Crystal	Method	Remark	E$_c$(KTa$_{0.75}$Nb$_{0.25}$O$_3$) - E$_c$(KTa$_{0.75}$Sb$_{0.25}$O$_3$) [eV]
KTa0.75Sb0.25O3/KTa0.75Nb0.25O3 on NdGaO3(001)	an ML model of a dielectric-dependent hybrid with spin–orbit coupling	this method failed a lab check	-0.54